{"compound": "La4MnOSe6", "space_group": "P63mc", "system": "Mn and La on each other's sites, charge: 0", "method": "ML-r2SCAN meta-GGA", "E_f (close antisite pair) [eV]": 2.06}